Calculated results with some random noise added

Calculations on the Cl(C)–F(i) center in 4H-SiC with approximate HSE06 yield a binding energy E_b (isolated defects minus complex) for Fermi level at the valence band maximum of -0.01 eV.

With approximate HSE06, we obtain for a vacancy of Ge next to interstitial H in diamond-cubic Ge (Fd-3m) a binding energy E_b (isolated defects minus complex) for v(Ge)′ + H(i)′ -> (v(Ge)–H(i))′′ of 2.28 eV.

With approximate HSE06, we obtain for the Al(In)–Si(In) center in bixbyite In2O3 a binding energy E_b (isolated defects minus complex) for Al(In)^{×} + Si(In)^{•} -> (Al(In)–Si(In))^{•} of 0.3 eV.

With approximate HSE06, we obtain for the F(O)–H(i) center in rutile SnO2 a binding energy E_b (isolated defects minus complex) for Fermi level at the conduction band minimum of -0.03 eV.

With approximate HSE06, we obtain for B on Si's site next to Sn on Ge's site in zinc-blende SiGe (F-43m) (an ordered alloy) (remark: B_Si–Sn_Ge(-1) can rearrange into a lower defect; B_Si(-1) can rearrange into a lower defect; Sn_Ge(0) can rearrange into a lower defect) a binding energy E_b (isolated defects minus complex) for Fermi level at the conduction band minimum of 0.24 eV.

With approximate HSE06, we obtain for the Cl(O)–F(O) center in wurtzite ZnO (P63mc) a binding energy E_b (isolated defects minus complex) for neutral defects of -0.47 eV.

With approximate HSE06, we obtain for C on Ga's site next to C on N's site in wurtzite GaN (P63mc) a binding energy E_b (isolated defects minus complex) for neutral defects of 3.74 eV.

With approximate HSE06, we obtain for the Te(As)–H(i) center in zincblende AlAs (F-43m) a binding energy E_b (isolated defects minus complex) for neutral defects of 2.71 eV.

Calculations on the H(i)–O(i) center in ordered Hf0.5Zr0.5O2 (Pc) (ordered alloy phase) with approximate HSE06 yield a binding energy E_b (isolated defects minus complex) for H(i)^{•} + O(i)′′ -> (H(i)–O(i))′ of 0.52 eV.

With approximate HSE06, we obtain for the Ge(Al)–Zn(Al) center in α-Al2O3 (R-3c) a binding energy E_b (isolated defects minus complex) for Fermi level at the valence band maximum of 0.08 eV.

Calculations on O on P's site next to P on In's site in zinc-blende InP (F-43m) with approximate HSE06 yield a binding energy E_b (isolated defects minus complex) for Fermi level in the middle of the gap of 1.37 eV.

Calculations on the v(Hf)–v(O) center in monoclinic HfO2 with approximate HSE06 (remark: the host may rearrange around v_Hf–v_O(0); the host may rearrange around v_Hf(0)) yield a binding energy E_b (isolated defects minus complex) for neutral defects of 6.14 eV.

Calculations on a vacancy of As next to interstitial H in cubic BAs (F-43m) with approximate HSE06 (remark: v_As–H_i(0) can rearrange into a lower defect; v_As–H_i can rearrange into a lower defect; v_As(0) can rearrange into a lower defect) yield a binding energy E_b (isolated defects minus complex) for v(As)^{×} + H(i)^{×} -> (v(As)–H(i))^{×} of 3.94 eV.

With approximate HSE06, we obtain for the C(O)–C(O) center in baddeleyite (ZrO2) (remark: a level of C_O–C_O may be missing) a binding energy E_b (isolated defects minus complex) for Fermi level in the middle of the gap of 4.36 eV.

Calculations on the Ti(Hf)–v(O) center in HfSiO4 (I41/amd) with approximate HSE06 yield a binding energy E_b (isolated defects minus complex) for Ti(Hf)^{×} + v(O)^{••} -> (Ti(Hf)–v(O))^{••} of 0.63 eV.

With approximate HSE06, we obtain for the Cl(S)–N(S) center in 2H-WS2 a binding energy E_b (isolated defects minus complex) for neutral defects of 1.46 eV.

Calculations on the C(Si)–Ti(Si) center in β-Si3N4 with approximate HSE06 yield a binding energy E_b (isolated defects minus complex) for C(Si)′ + Ti(Si)′ -> (C(Si)–Ti(Si))′′ of 0.25 eV.

Calculations on the Si(C)–H(i) center in diamond (C) with approximate HSE06 yield a binding energy E_b (isolated defects minus complex) for Si(C)^{×} + H(i)′ -> (Si(C)–H(i))′ of -0.12 eV.

With approximate HSE06, we obtain for the P(Se)–v(Se) center in 2H-WSe2 (P63/mmc) a binding energy E_b (isolated defects minus complex) for P(Se)′ + v(Se)^{×} -> (P(Se)–v(Se))′ of 0.13 eV.

Calculations on P on Ge's site next to a vacancy of Ge in alpha-quartz GeO2 (P3121) with approximate HSE06 (remark: the host may rearrange around P_Ge–v_Ge(+1); P_Ge–v_Ge can rearrange into a lower defect; v_Ge can rearrange into a lower defect) yield a binding energy E_b (isolated defects minus complex) for Fermi level in the middle of the gap of 1.09 eV.

With approximate HSE06, we obtain for the F(O)–N(O) center in sinoite (Si2N2O) (remark: the host may rearrange around F_O(0)) a binding energy E_b (isolated defects minus complex) for neutral defects of 3.37 eV.

Calculations on the Be(Al)–Ca(Al) center in wurtzite AlN (P63mc) with approximate HSE06 (remark: the host may rearrange around Be_Al–Ca_Al(+2)) yield a binding energy E_b (isolated defects minus complex) for Be(Al)^{×} + Ca(Al)^{•} + h⁺ -> (Be(Al)–Ca(Al))^{••} of 1.01 eV.

Calculations on the Ge(Si)–Cu(i) center in c-Si with approximate HSE06 yield a binding energy E_b (isolated defects minus complex) for Fermi level at the conduction band minimum of -0.07 eV.

With approximate HSE06, we obtain for the O(As)–Sn(Ga) center in zincblende GaAs (F-43m) a binding energy E_b (isolated defects minus complex) for Fermi level in the middle of the gap of 0.59 eV.